Calculated results with some random noise added

| Compound | Symmetry | System | Method | Remark | Result |
|---|---|---|---|---|---|
| θ-Al₂O₃ | C2/m | Hf–F complex (Hf_{Al}–F_{O}) | approximate DFT-HSE06 | - | double acceptor level (−/2−) below Ec 0.19 eV |
| HfO2 | Pca21 | Zr on Hf's site next to a vacancy of Hf | approximate DFT-HSE06 | Zr_Hf–v_Hf(0) has rearranged away from the named sites; the host may rearrange around Zr_Hf–v_Hf(0); the host may rearrange around Zr_Hf–v_Hf(-1); Zr_Hf–v_Hf can rearrange into a lower defect | acceptor level (0/−) above Ev 2.41 eV |
| 4H-CSi | P6₃mc | vacancy–Sc complex (V_{C}–Sc_{Si}) | approximate DFT-HSE06 | - | binding energy Eb for Sc_{Si}⁻ + V_{C}⁺ ⇌ (Sc_{Si}-V_{C})⁰ (isolated defects minus complex) 2.82 eV |
| wurtzite GaN | P63mc | C on N's site next to Ca on Ga's site | approximate DFT-HSE06 | C_N–Ca_Ga(+4) may not be converged | transition level (4+/2+) above Ev 0.56 eV |
| ZrO2 | P21/c | Sb migration by the interstitial mechanism, monoclinic, charge -1 | approximate DFT-r2SCAN | - | migration energy for two-dimensional diffusion in the (1 0 0) plane 1.19 eV |